# Surrogate-model predictions

With ML-r2SCAN, we obtain for the (010) face of CuS4TaTi (Imma) a work function of 4.93 eV.
Calculations on the (101) surface of Ba5Rh2Ag (I4/mcm) with ML-r2SCAN yield a work function of 2.22 eV.
Calculations on the (031) face of CPtTi3 (Imma) with ML-r2SCAN yield a work function of 3.83 eV.
With ML-r²SCAN+rVV10, we obtain for the (10-10) face of AuBaF2GeTl (P6_3mc) a work function of 3.12 eV.